# Estimates from a network trained on simulations for known or invented materials (not first-principles results)

ML-HSE06 run on La12Si3Sn3Bi in Im-3, cubic finished: estimated band gap = 0.0 eV
ML-HSE06 run on MgGaSbS4 in Imma finished: estimated band gap = 0.4 eV
ML-HSE06+D3 run on Al2Cd3LiCsS7 in P2221, orthorhombic finished: estimated band gap = 3.3 eV
ML-HSE06 run on AuAgNa4As2 in F222, orthorhombic finished: estimated band gap = 1.0 eV
ML-HSE06 run on PdEu2RaO5 in P4/mbm, tetragonal finished: estimated band gap = 2.3 eV
ML-HSE06 run on YPdO2 in Pmna finished: estimated band gap = 1.4 eV
ML-HSE06 run on NbY2O5 in P-1, triclinic finished: estimated band gap = 1.7 eV
ML-HSE06 run on Cr2Os2AcNa3O12 in P21, monoclinic finished: estimated band gap = 1.4 eV